Estimates from a network trained on simulations for known or invented materials (not simulated directly).

According to ML-r²SCAN+U+rVV10, CrNa2Br4 [C2/m] has an effective mass of holes of 5.2 m₀.

At the ML-r²SCAN+U level, Cr2NiGeO6 [Pnma] shows an effective mass of holes of 7.4 m₀.

At the ML-r²SCAN+rVV10 level, BaLiAs [P6_3/mmc] shows an effective mass of holes of 0.47 m₀.

At the ML-DFT (r2SCAN) level, RbPbF3 [Pm-3m] shows an effective mass of holes of 0.38 m₀.

According to ML-r²SCAN+rVV10, C11H16Br2O2S [P-1] has an effective mass of holes of 9.4 m₀.

At the ML-DFT (r2SCAN) level, C10H16CoN2O4S4 [P2_1/c] shows an effective mass of holes of 14.0 m₀.

According to ML-r²SCAN+rVV10, SbLa2F9 [Cm] has an effective mass of holes of 6.4 m₀.

According to ML-r²SCAN+rVV10, Ag2Ge3Cl8 [C2/m] has an effective mass of holes of 1.70 m₀.